ML-r2SCAN meta-GGA predicts that Be₃N₂ (Cmc2₁) has a predicted least direct gap of 4.31 eV. ML-r2SCAN meta-GGA predicts that CaMgO₂ (Pmn2₁) has a predicted least direct gap of 4.09 eV. ML-HSE06 hybrid DFT predicts that C₁₉H₁₅N₃ (P1̄) has a predicted least direct gap of 3.26 eV. ML-HSE06 hybrid DFT predicts that Nd₄Zr₃O₁₂ (P4/nbm) (remark: 4f levels left out) has a predicted least direct gap of 5.21 eV. ML-HSE06 hybrid DFT gives Na₃Se₂Br (C2) a predicted least direct gap of 2.32 eV. ML-r2SCAN+U gives Zn5Ti4Ta2O18 (R-3) a predicted least direct gap of 3.44 eV. ML-HSE06 hybrid DFT gives NaTlPuCl₆ (P3̄1c) a predicted least direct gap of 1.98 eV. ML-HSE06 hybrid DFT predicts that ScTlSeSO₆ (P2₁/m) has a predicted least direct gap of 5.28 eV. ML-r2SCAN meta-GGA predicts that CsRbSnO₃ (Cmcm) has a predicted least direct gap of 2.92 eV. ML-HSE06 hybrid DFT gives Cu₂CoSnSe₄ (C2) a predicted least direct gap of 1.08 eV. ML-r2SCAN meta-GGA gives CdTiO3 (R3c) a predicted least direct gap of 3.11 eV. ML-r2SCAN meta-GGA predicts that Ag₂AuI₆ (P1̄) has a predicted least direct gap of 0.55 eV. ML-HSEsol gives Ca₃MgSe₄ (P4/mmm) a predicted least direct gap of 3.02 eV. ML-r2SCAN meta-GGA gives Y2CaPtO6 (P21/c) a predicted least direct gap of 2.70 eV. ML-r2SCAN+rVV10 gives Ni₂Bi₂Se₅ (Cmc2₁) a predicted least direct gap of 0.50 eV. ML-r2SCAN meta-GGA predicts that Sr2Ni3MgF14 (P-1) has a predicted least direct gap of 0.64 eV.